Rough figures, taken from calculations and perturbed at random

| Formula | Space group | Case | Method | Association energy for (S_N–Nᵢ)⁺ formed from S_N⁺ + Nᵢ⁰ (isolated defects minus complex) [eV] |
|---|---|---|---|---|
| wurtzite GaN | P63mc | S on N's site next to interstitial N | approximate hybrid DFT (HSE06) | -1.12 |